Machine-learning estimates for materials that may not exist.

ML-r2SCAN predicts that Y<sub>4</sub>PtSeTe<sub>2</sub> (space group P2/m, #10) has a plasma frequency of 2.6 eV.
ML-r²SCAN with HSE06 band edges gives a substitutional Sb impurity at the S site (Sb<sub>S</sub>) in Cu<sub>2</sub>CdSiSeS<sub>3</sub> (space group Cm, #8) (under the most favorable growth conditions for the defect) (remark: further charges may be stable) a formation energy with Fermi level in mid gap of 1.4 eV.
ML-r2SCAN predicts that the (001) surface of Zr2PdC2 (space group I4/mmm) has a work function of 4.4 eV.
ML-r²SCAN+rVV10 with HSE06 band edges predicts that monoclinic strontium metasilicate (10-1)/wurtzite-stannite Cu<sub>2</sub>MgSiSe<sub>4</sub> (010) has a valence offset (film less substrate) of -3.1 eV.